# ML estimates

MoNa2K2SeO6 (P-1)
functional: ML-r2SCAN+U
conduction-band effective mass: 8.3 m_0